Throughout this document, values are a machine-learned model's estimates of what the named functional would produce, not calculations or measurements. Some random noise has been added.

Note that the ML-HSE06 pairing energy (neutral pair from neutral constituents, energy cost of separating the pair) for the gold-zinc pair (Auᵢ–Znᵢ) in hexagonal lanthana (P3̄m1, no. 164) is 4.5 eV.
Within the ML-HSE06 approximation, the pair binding energy (positive means attraction) for neutral pair from neutral constituents for Ga-site Mo next to Ga-site Al in zinc-blende gallium arsenide (F-43m) takes the value 0.30 eV.
With exchange and correlation described by ML-HSE06, the pairing energy for neutral pair from neutral constituents (> 0 is attractive) for a nearest-neighbor Cl(Ge)–Hfᵢ pair in diamond-cubic Ge (No. 227) is 2.2 eV.
As for Nb$_\text{Si}$-H$_\text{Si}$ in zincblende Si$_{0.5}$Ge$_{0.5}$ (No. 216, modeled as an ordered alloy), the binding energy (positive if they attract) (between neutral defects) with ML-HSE06 comes out at 2.1 eV.
The predicted binding energy (positive if they attract) (between neutral defects) for H on C's site next to interstitial Nb in 4H-SiC (P63mc), using ML-HSE06, is about 5.22 eV.
Property: binding energy of the complex for neutral pair from neutral constituents (> 0 is attractive); system: the Ga–S complex (Ga_Si–S_Si) in diamond cubic silicon; ML-HSE06 value: about 1.90 eV.
The ML-r2SCAN number for the interfacial dopant segregation energy of substitutional P on the Ge site at the buried interface of C₄₉-TiSi₂-covered Ge(100) (remark: an idealized interface) is -1.4 eV.
Q: What is the ML-HSE06 E_bind (neutral pair from neutral constituents, isolated defects minus complex) for a pair made of an Ag substitutional on B and a Mo substitutional on B in c-boron nitride? A: 1.4 eV.
If you need the pairing energy (> 0 is attractive) for neutral pair from neutral constituents for F on a lattice site next to interstitial Al in silicon-I, ML-HSE06 gives 3.96 eV.
Property: solute segregation energy (energy with the dopant at its preferred interface site less that with it in the semiconductor); system: one Nb atom in an interstitial position where Ta₃Au meets Si(110) (remark: an idealized interface); ML-r2SCAN value: -2.8 eV.
Checked the ML-r2SCAN solute segregation energy (energy with the dopant at its preferred interface site less that with it in the semiconductor) for Ru at an interstitial site where HfSn meets Ge(100) (remark: an idealized interface) and got about -2.9 eV.
